Estimates for ideal, clean interfaces

compound	theory	remark	work of separation W_sep [J m⁻²]
6H SiC(0001)B on a BaPbO₃(110) substrate	estimated r2SCAN+rVV10	-	2.69
P63/m Nb3Se4(11-20) on I4/m Nb21S8(100)	estimated r2SCAN+rVV10	-	2.08
P63/mmc C(0001) on F-43m LuNiSb(100)	estimated r2SCAN+rVV10	this method failed a lab check: work of separation	0.53
ScSi(111) on a NbAs(103) substrate	estimated r2SCAN+rVV10	-	1.92
LaPt₂(110) on a LaMg₃(110) substrate	estimated r2SCAN+rVV10	-	2.72
P-3m1 Sb2Te(0001) on Pm-3n Nb3Au(100)	estimated r2SCAN+rVV10	-	2.28
I4/mmm Pt2Si(100) on Pm-3m HoRh(110)	estimated r2SCAN+rVV10	-	3.4
YPt₃(100) on a FePt(001) substrate	estimated r2SCAN+rVV10	-	4.73
Pnma TiB(001) on Fd-3m PrMg2(100)	estimated r2SCAN+rVV10	-	3.6
P-6m2 MoP(10-11) on Fm-3m Cu(110)	estimated r2SCAN+rVV10	-	3.14
Zr₅Si₃(10-10) on an AlP(110) substrate	estimated r2SCAN+rVV10	this method failed a lab check: work of separation	2.55
monoclinic MoO₂(010) on an YP(100) substrate	estimated r2SCAN+rVV10	-	1.06
MgBr₂(0001) on a MgSe₂(110) substrate	estimated r2SCAN+rVV10	-	0.16
Fm-3m Pt(100) on I4/mmm Ba2ZrO4(110)	estimated r2SCAN+rVV10	this method failed a lab check: work of separation	1.56
Ti₂O₃(01-12) on a Sn(100) substrate	estimated r2SCAN+rVV10	-	0.92
Ga(010) on SrF2(110) (fluorite structure)	estimated r2SCAN+rVV10	this method failed a lab check: a work of adhesion's change between two substrates	0.42